Estimates, from a fitted model

# ML-estimated highest phonon frequency [cm-1]; ML-estimated thermal conductivity λ [W/(cm K)]
Li2Fe3GaS8 = 430 0.0277
LaSBr (lanthanum sulfide bromide) = 282 0.0109
HoNd7O12 = 566 0.0281
potassium rubidium fluoride K0.95Rb0.05F = 212 0.0407
Ir0.35Cr0.65O2 = 760 0.158
Pb2S6Se2W3 = 425 0.0230
K2SrO2 = 316 0.0304
RbCdC0.6Sn0.4O3F = 1335 0.0156